Estimates, from a fitted model

compound | ML-estimated band gap [eV]
Se0.8Te0.2: 1.4
Li0.97Na0.03CaAlF6: 12.4
Ag3NbS4: 2.4
NaFe0.94B0.06W2O8: 2.3
Ge3O6Pr4S6: 3.5
AuCuTe4: 0.12
Im-3m Re3P5.95As1.05: 0.55
Na3SiSe3: 3.0